Estimates, from a fitted model

For each compound: ML-estimated band gap [eV]; ML-estimated Debye temperature Θ_D [K]; ML-estimated thermal conductivity [W/(m K)]; ML-estimated melting temperature [K]; ML-estimated bulk modulus K [gigapascals]
rubidium potassium sodium oxide (RbK0.9Na0.1O) = 2.79 217 1.00 876 29.1
Ba<sub>2</sub>B<sub>2</sub>Se<sub>5</sub> = 2.67 176 1.03 1106 26.5
Ho<sub>2</sub>SrS<sub>4</sub> = 2.96 285 1.97 1970 69
CsErCdSe3 = 2.53 163 0.83 1426 25.4
Ca2O0.87Cl0.13 = 2.04 361 26.3 1550 44.6
PrZnBi0.2P0.8O = 1.47 315 2.36 1804 88
Eu<sub>2</sub>O<sub>2</sub>AsP = 0.78 284 2.00 1578 67
AsO = 3.34 219 3.71 645 15.5
Bi0.96Y0.04FeO3 (R3c) = 2.27 315 3.49 1348 115
Lu<sub>0.31</sub>Tm<sub>0.69</sub>VO<sub>4</sub> = 3.64 414 6.2 1986 141
TaCu3Se0.15S3.85 = 2.76 257 3.29 1384 44.7
InNaCs<sub>2</sub>Br<sub>6</sub> = 3.53 147 0.57 874 18.2
CuPt<sub>0.7</sub>Ge<sub>0.3</sub>C<sub>4</sub>N<sub>4</sub> = 3.50 214 3.33 684 38.3
InTe<sub>0.4</sub>Se<sub>0.6</sub> = 0.96 163 1.86 992 31.0
BeBi2Se4 (C2/m) = 0.78 169 0.78 1007 36.1
Gd<sub>2</sub>K<sub>2</sub>P<sub>2</sub>Se<sub>9</sub> = 2.18 175 0.95 1098 24.0